Machine-learning estimates, not calculations

The H(i)–Zr(Hf) center in o-hafnium oxide (space group Pca21) was studied in surrogate HSE06 hybrid DFT, where its complex binding energy (energy cost of separating the pair) for (Zr(Hf)-H(i))^• from Zr(Hf)^× + H(i)^• equals -0.02 eV.